Estimated by a model fitted to DFT

{"compound": "B4 ZnO", "system": "complex formed by a chlorine-for-oxygen substitution and an antimony-for-zinc substitution", "method": "ML-HSE06", "binding energy of the complex for Fermi level in the middle of the gap (positive if bound) [eV]": -1.45}
{"compound": "cubic diamond (C)", "system": "gold-vacancy complex", "method": "ML-HSE06", "binding energy of the complex for Au(C)^{•} + V(C)^{×} -> (Au(C)-V(C))^{•} (positive if bound) [eV]": 7.97}
{"compound": "diamond cubic Si", "system": "complex formed by silver at a substitutional site and boron at a substitutional site", "method": "estimated HSE06", "binding energy of the complex for Ag(Si)^{•} + B(Si)′ -> (Ag(Si)-B(Si))^{×} (positive if bound) [eV]": 0.64}
{"compound": "o-HfO2", "space_group": "Pca21", "system": "complex formed by an aluminum-for-hafnium substitution and a sodium-for-hafnium substitution", "method": "estimated HSE06", "binding energy of the complex for Al(Hf)^{×} + Na(Hf)′ -> (Al(Hf)-Na(Hf))′ (positive if bound) [eV]": 1.31}
{"compound": "β-Si3N4", "system": "complex formed by a scandium-for-silicon substitution and a titanium-for-silicon substitution", "method": "estimated HSE06", "binding energy of the complex for neutral defects (positive if bound) [eV]": 0.17}
{"compound": "wurtzite AlN", "system": "complex formed by a calcium-for-aluminum substitution and an interstitial manganese atom", "method": "surrogate HSE06", "binding energy of the complex for Ca(Al)′ + Mn(i)^{•} -> (Ca(Al)-Mn(i))^{×} (positive if bound) [eV]": 0.97}
{"compound": "ZnTe", "space_group": "F-43m", "system": "In on Zn's site next to interstitial Cu", "method": "ML-HSE06", "binding energy of the complex for In(Zn)^{•} + Cu(i)′ -> (In(Zn)-Cu(i))^{×} (positive if bound) [eV]": 0.58}
{"compound": "zinc-blende Si0.5Ge0.5", "system": "complex formed by a gallium-for-silicon substitution and an interstitial nickel atom, ordered alloy structure", "method": "surrogate HSE06", "binding energy of the complex for Fermi level at the conduction band minimum (positive if bound) [eV]": 0.11}